Estimated by a model fitted to DFT

At the ML-HSE06 level, interstitial Au diffusion in YOF in R-3m (rhombohedral, charge +2) shows a hopping barrier for long-range diffusion of 1.37 eV. According to ML-r2SCAN, the 0 state of mobile interstitial Pt in ZrO2 (tetragonal) has a migration energy of 1.52 eV. At the ML-estimated HSE06 level, the +3 state of interstitially diffusing Fe in wurtzite BeO shows a migration enthalpy of 1.79 eV. At the ML-predicted r2SCAN level, vacancy-assisted Ru on Ni sites (with V_Ni) in fcc Ni shows a migration energy of 1.36 eV. According to estimated HSE06, substitutional Ca on the Ga sublattice diffusing with a Ga vacancy in the +2 charge state in zinc-blende GaSb has an activation energy for migration of 1.82 eV. According to ML-estimated r2SCAN, Ta atom at an interstitial site [+2] in BAs (zinc-blende) has a migration enthalpy of 2.64 eV. At the ML-predicted HSE06 level, As migration by the vacancy mechanism in SiC in F-43m (3C, on Si's site, paired with a vacancy of Si, charge -1) shows a migration barrier of 4.26 eV. According to ML-HSE06, diffusing Ba interstitials carrying total charge +2 in β-Ga2O3 has a migration enthalpy of 1.13 eV. According to ML-predicted HSE06, Cr in interstitial configuration in the +1 charge state in SnO2 (rutile) has a migration barrier of 0.3 eV. According to ML-r²SCAN, vanadium migration by the interstitial mechanism in LiTaO3 in R3c (rhombohedral, charge +2) has a migration barrier of 2.2 eV. According to ML-r2SCAN, H_int with charge +1 in SiO2 (α-quartz) has a hopping barrier for long-range diffusion of 0.49 eV. According to surrogate HSE06, H substituting Si and migrating via a Si vacancy carrying total charge +1 in Si (diamond-cubic) has a migration barrier of 1.63 eV. At the ML-estimated r2SCAN level, As_i in the -1 charge state in InGaZnO4 (ordered crystalline) shows a migration barrier of 0.75 eV. According to ML-predicted r2SCAN, the Ge_Ca–V_Ca complex in the -2 charge state in CaF2 in Fm-3m (fluorite-type) has a hopping barrier for long-range diffusion of 1.75 eV. According to ML-predicted r2SCAN, interstitial Ta atoms in charge state +4 in CdTe (zinc-blende) has a migration barrier of 1.42 eV. According to ML-predicted HSE06, vacancy-mediated C_P (V_P partner) [-2] in zinc-blende InP has a kinetic barrier to long-range diffusion of 2.2 eV.